orthorhombic Sc2Co2Ga (No. 71)
functional: ML-r²SCAN
elastic constant (C11): 187 GPa